Output of a DFT surrogate for materials that may not exist

Calculations on HfRh2Cu in Pmmn with ML-r²SCAN yield a bulk elastic modulus of 207 GPa. Calculations on Na3InCo7N3 in P-4m2 with ML-r²SCAN yield a bulk elastic modulus of 89 GPa.